Estimated by a model fitted to DFT

a CaO₂(001) (I4/mmm)/MgTa₂O₆(100) (P4₂/mnm) stack was studied in estimated r²SCAN+rVV10, where its work of separation W_sep equals 0.5 J/m^2.

Within estimated r²SCAN+rVV10, a Ti₃Se₄(101̄0) (P6₃/m)/NbAs₂(201̄) (C2/m) stack is found to have a work of separation W_sep of 1.54 J/m^2.

a Co₂Al₉(101) (P2₁/c)/CuInS₂(101) (I4̄2d) stack was studied in estimated r²SCAN+rVV10 (remark: this method failed a lab check: work of separation), where its work of separation W_sep equals 1.7 J/m^2.

Within estimated r²SCAN+rVV10, a Ni₃Se₂(112̄0) (R32)/TiSi₂(001) (Fddd) stack is found to have a work of separation W_sep of 3.79 J/m^2.

a GeS(001) (Pnma)/HfO₂(001) (P4₂/nmc) stack was studied in estimated r²SCAN+rVV10, where its work of separation W_sep equals 0.41 J/m^2.

Within estimated r²SCAN+rVV10, a NiMnSb(100) (F4̄3m)/Mg₂NF(001) (I4₁/amd) stack (remark: this method failed a lab check: work of separation) is found to have a work of separation W_sep of 2.09 J/m^2.

Within estimated r²SCAN+rVV10, an YCu₅(112̄1) (P6/mmm)/V₃Ge(110) (Pm3̄n) stack is found to have a work of separation W_sep of 3.71 J/m^2.

Within estimated r²SCAN+rVV10, a Cu₃TaS₄(100) (P4̄3m)/MgTe(112̄0) (P6₃mc) stack is found to have a work of separation W_sep of 0.58 J/m^2.

an AcH₂(111) (Fm3̄m)/Sn(110) (I4₁/amd) stack was studied in estimated r²SCAN+rVV10, where its work of separation W_sep equals 1.29 J/m^2.

Within estimated r²SCAN+rVV10, a NbB₂(0001) (P6/mmm)/ScSe(100) (Fm3̄m) stack is found to have a work of separation W_sep of 2.82 J/m^2.

Within estimated r²SCAN+rVV10, a MoN(101̄0) (P6₃mc)/Pt(100) (Fm3̄m) stack is found to have a work of separation W_sep of 4.2 J/m^2.

a BaNbO₃(110) (Pm3̄m)/V₃S(110) (I4̄2m) stack was studied in estimated r²SCAN+rVV10, where its work of separation W_sep equals 1.71 J/m^2.